Properties predicted by machine learning for possibly hypothetical materials (not simulated directly)

Calculations on the interface between Nb3Ga2 and SiGe (001) with ML-r²SCAN yield an interfacial energy per unit area (γ_int) of 0.91 J/m^2. With ML-r²SCAN, we obtain for the (10-11) facet of moncheite (platinum ditelluride) a work function Φ of 4.68 eV.